Os6Al5P (Immm) by ML-r²SCAN -> shear modulus 137 GPa
Pt9CuAl2 (P4/mmm, no. 123) by ML-r²SCAN -> shear modulus 86 GPa
Ba3Y3Mg2In11Au4 (Immm, no. 71) by ML-r²SCAN -> shear modulus 28.8 GPa
Ba4Sb2Te (Cc) by ML-r2SCAN+rVV10 -> shear modulus 18.2 GPa
NiPd5In2 (Cmmm, no. 65) by ML-r²SCAN -> shear modulus 54 GPa
Li2MgTiO4 (Pmn21) by ML-r²SCAN -> shear modulus 37.8 GPa
cesium ditungstate (Cmce, no. 64) by ML-r²SCAN -> shear modulus 12.6 GPa
V3Fe5Zn2 (P4/mmm, no. 123) by ML-r²SCAN -> shear modulus 71 GPa